Update: Fe0.64In0.13Ga0.207B0.023N ML-estimated high-frequency permittivity is 8.3.